# ML estimates for real and hypothetical materials

We ran ML-DFT (r2SCAN) on the (111) surface of LuPt5Si (P4/mmm) and found that its surface energy is 1.99 J/m2.